# Output of a DFT surrogate for known or invented materials (not simulated directly)

ML-HSE06 gives a-Si₀.₅₆Mg₀.₂₇Ta₀.₁₇O₁.₈₁₅ (remark: a learned potential made the glass) a predicted band gap including tail states of 5.16 eV.
ML-HSE06 gives amorphous Y34Mg33Ge26Ti7 oxide (remark: a learned potential made the glass) a predicted band gap including tail states of 4.82 eV.
ML-r²SCAN gives a-SiYTiOxNy (Si:Y:Ti = 66:26:8, O:N = 89:11) (remark: a learned potential made the glass) a predicted band gap including tail states of 2.86 eV.
ML-r²SCAN gives a-SiAlTiOxNy (Si:Al:Ti = 84:12:4, O:N = 78:22) (remark: a learned potential made the glass) a predicted band gap including tail states of 2.54 eV.
ML-r²SCAN+D3 predicts that amorphous Ge37Si5Se40Te18 (remark: a learned potential made the glass) has a predicted bandgap without tail states of 1.34 eV.
ML-r²SCAN+D3 predicts that a-Ge₀.₂₇Sb₀.₁₆S₀.₅₇ (remark: a learned potential made the glass) has a predicted bandgap without tail states of 1.87 eV.
ML-HSE06 gives a-Ga₀.₀₃As₀.₁Te₀.₈₇ (remark: a learned potential made the glass) a predicted bandgap without tail states of 1.14 eV.
ML-r²SCAN gives a-Al₀.₅₁In₀.₂₇Si₀.₁₂La₀.₁O₁.₅₆ (remark: a learned potential made the glass) a predicted band gap including tail states of 3.48 eV.
ML-HSE06 gives a-Ge₀.₁₇Se₀.₆S₀.₂₃ (remark: a learned potential made the glass) a predicted bandgap without tail states of 2.55 eV.
ML-HSE06 gives a-Ge₀.₀₆As₀.₂₆Sb₀.₁Te₀.₄₉Se₀.₀₉ (remark: a learned potential made the glass) a predicted bandgap without tail states of 1.40 eV.
ML-r²SCAN predicts that amorphous Si39Al33Ti28 oxynitride with 25% N (remark: a learned potential made the glass) has a predicted band gap including tail states of 2.14 eV.
ML-r²SCAN gives amorphous La35Al34Si19Ti12 oxide (remark: a learned potential made the glass) a predicted band gap including tail states of 3.69 eV.
ML-HSE06 predicts that a-Ge₀.₁₄Te₀.₈₆ (remark: a learned potential made the glass) has a predicted bandgap without tail states of 1.20 eV.
ML-r²SCAN predicts that amorphous Si49Mg43Y8 oxynitride with 31% N (remark: a learned potential made the glass) has a predicted band gap including tail states of 3.34 eV.
ML-HSE06 predicts that a-Ga₀.₁₄Ge₀.₁₅As₀.₄S₀.₃₁ (remark: a learned potential made the glass) has a predicted bandgap without tail states of 1.95 eV.
ML-r²SCAN+D3 gives a-Ga₀.₁₃Ge₀.₀₅Sb₀.₀₈Te₀.₇₄ (remark: a learned potential made the glass) a predicted bandgap without tail states of 0.93 eV.
ML-r²SCAN+D3 gives a-Ge₀.₁₃Si₀.₀₆As₀.₀₉Se₀.₇₂ (remark: a learned potential made the glass) a predicted bandgap without tail states of 1.83 eV.
ML-r²SCAN gives amorphous Si86Al8Sc6 oxynitride with 9% N (remark: a learned potential made the glass) a predicted band gap including tail states of 3.92 eV.
ML-r²SCAN gives a-Sr₀.₅₇Si₀.₂₂Ti₀.₂₁O₁.₄₃ (remark: a learned potential made the glass) a predicted band gap including tail states of 3.62 eV.
ML-HSE06 predicts that a-Ga₀.₁₅Si₀.₀₉As₀.₇₆ (remark: a learned potential made the glass) has a predicted bandgap without tail states of 1.89 eV.
ML-HSE06 gives amorphous Sb92Ti4Sr4 oxynitride with 12% N (remark: a learned potential made the glass) a predicted band gap including tail states of 2.98 eV.
ML-r²SCAN+D3 predicts that a-Ga₀.₀₈Te₀.₈₉S₀.₀₃ (remark: a learned potential made the glass) has a predicted bandgap without tail states of 0.85 eV.
ML-HSE06 gives amorphous Si40Te60 (remark: a learned potential made the glass) a predicted bandgap without tail states of 1.78 eV.
ML-r²SCAN+D3 gives amorphous Ga15Ge11S74 (remark: a learned potential made the glass) a predicted bandgap without tail states of 1.91 eV.
ML-r²SCAN gives a-Si₀.₅₄Y₀.₃₂Mg₀.₀₇La₀.₀₇O₁.₇₃₅ (remark: a learned potential made the glass) a predicted band gap including tail states of 4.59 eV.
ML-HSE06 predicts that amorphous Mn93Ti7 oxide (remark: a learned potential made the glass) has a predicted band gap including tail states of 3.50 eV.
ML-r²SCAN predicts that a-AlSiOxNy (Al:Si = 52:48, O:N = 90:10) (remark: a learned potential made the glass) has a predicted band gap including tail states of 3.83 eV.
ML-HSE06 predicts that a-SiAlTaOxNy (Si:Al:Ta = 64:21:15, O:N = 78:22) (remark: a learned potential made the glass) has a predicted band gap including tail states of 3.82 eV.
ML-HSE06 predicts that a-Ge₀.₀₈As₀.₁₉Se₀.₇₃ (remark: a learned potential made the glass) has a predicted bandgap without tail states of 2.27 eV.
ML-r²SCAN predicts that amorphous Si68Mg32 oxynitride with 26% N (remark: a learned potential made the glass) has a predicted band gap including tail states of 3.49 eV.
ML-HSE06 predicts that a-SiLaYOxNy (Si:La:Y = 77:19:4, O:N = 87:13) (remark: a learned potential made the glass) has a predicted band gap including tail states of 4.87 eV.
ML-HSE06 gives amorphous Al52Mg29Ti11Si8 oxide (remark: a learned potential made the glass) a predicted band gap including tail states of 4.63 eV.